Crystal & Space group & Method & Result \\
\hline
LaMgAgPd & F-43m & ML-r2SCAN & v$_{m}$ 1.56 km/s \\
Rb$_{4}$Cd$_{3}$Ga$_{6}$Te$_{22}$ & Cm & ML-r2SCAN and r2SCAN+rVV10 & reflectivity below the band gap 0.236 \\
SrCaFe & P4/nmm & ML-r2SCAN & absorptive part ε$_{2}$ of the interband dielectric function averaged from 800 to 2500 nm 26.0 \\
Ba3Li10Cd2Se10 & P-3m1 & ML-r2SCAN shifted to the HSE06 gap & birefringence at a wavelength of 589 nm 0.0170 \\